Predictions of a model fitted to DFT for known or invented materials.

Calculations on interstitial calcium (Ca_i) diffusion in tetragonal Ca2InSiS4 (I-4, no. 82) (ion charge: 1, path: the easiest) with ML-HSE06 on a learned potential's paths yield a migration energy of 0.57 eV.

With ML-r2SCAN meta-GGA, we obtain for CdTe(001) contacted by WC an interfacial energy of 2.64 J m-2.

Calculations on β-Al0.75In0.25GaO3/β-Al1.25Ga0.75O3 on β-Ga2O3(−201) with an ML model of a dielectric-dependent hybrid+SOC (remark: this method failed a lab check) yield a VBO (β-Al0.75In0.25GaO3 relative to β-Al1.25Ga0.75O3) of 0.34 eV.

With ML-r2SCAN+rVV10, we obtain for Al25.2Y7.8Zr5.8O61.2 glass (remark: a learned potential made the glass) a formation energy relative to the pure elements of -3.43 eV per atom.

Calculations on B dissolved in Au at 650 K with ML-r2SCAN meta-GGA yield a grain boundary segregation free energy of -0.23 eV.

Calculations on hexagonal Ba3W2MoO9 (P63/mmc, no. 194) with ML-r2SCAN, quasi-harmonic to first order yield an α_V/3 at 300 K (r2SCAN) of 8.1 ×10⁻⁶ K⁻¹.

Calculations on rhombohedral La6MoO12 (R3, no. 146) with ML-r2SCAN meta-GGA yield a high-frequency dielectric constant ε_∞ of 4.51.

Calculations on orthorhombic LaAuBi2 (Cmcm, no. 63) with ML-r2SCAN meta-GGA yield a Drude plasma energy ħΩ_p of 3.87 eV.

With ML-r2SCAN meta-GGA, we obtain for the (010) face of monoclinic CaSi2O5 (C2/c, no. 15) (from the bulk band edges) an ionization potential of 7.54 eV.

Calculations on antisite tungsten on the molybdenum sublattice (W_Mo) in orthorhombic WMoS4 (Cmm2, no. 35) (at the defect's most favorable μ limit) with ML-r2SCAN+rVV10 with HSE06 band edges (remark: further charges may be stable) yield a ΔH_f (E_F = E_VBM + E_g/2) of -0.01 eV.

With ML-PBEsol+SOC, we obtain for tetragonal CaIrIn5 (P4/mmm, no. 123) an intrinsic resistivity at 300 K of 16.7 μΩ-cm.

With ML-r2SCAN+rVV10, we obtain for C:H glass (83 at.% C and 17 at.% H, mass density 2.624 g cm⁻³) (remark: a learned potential made the glass) a formation energy relative to the pure elements of 0.47 eV per atom.

With ML-r2SCAN meta-GGA, we obtain for ScNi2Sn (Fm-3m) a bulk modulus K of 139 GPa.

With ML-PBE0, we obtain for hexagonal KCa6GdF16 (P-6m2, no. 187) an estimated VBM–CBM gap of 9.39 eV.

With ML-r2SCAN+rVV10, we obtain for Nb3Te(111) covered by Ni3Sn4(100) (remark: this method failed a lab check) an interface separation energy of 3.74 J m-2.

Calculations on Ta15Si14Ti5.9O40.3N24.7 glass with an ML model of a learned potential yield a mass per unit volume of 5.29 g/cm3.